Estimates, from a fitted model

Table. ML-estimated electrical resistivity [μΩ cm].
Pt0.61Ag3.39 is 3.11
BaIr6 is 35.0
CaCuB3 is 34.7
Ce2Ni2Ga2C is 100
DyMgIn is 76
Zr2Te2P [No. 166] is 85
BLuN is 37.5
TaRu3 is 19.1